Estimated by a model fitted to DFT

At the ML-HSE06 level, the Ta_Hf-Li_i complex in HfO2 [Pca21] shows a binding energy (positive if they attract) (Ta_Hf(-1) + Li_i(+1) → Ta_Hf–Li_i(0)) of 0.55 eV.
At the surrogate HSE06 level, an In_Zr substitution next to substitutional N on the O sublattice in monoclinic ZrO2 shows a binding energy in the neutral charge state of 1.95 eV.
According to ML-HSE06, one Be atom in place of a host C atom immediately neighbouring one Fe atom in an interstitial position in 4H-SiC [P63mc] has a binding energy with the Fermi level at the valence band's top of 1.88 eV.
At the estimated HSE06 level, nitrogen at an interstitial site paired with vanadium at an interstitial site in c-Si shows a binding energy of the complex (energy released on pairing) for p-type limit, EF = Ev of 1.2 eV.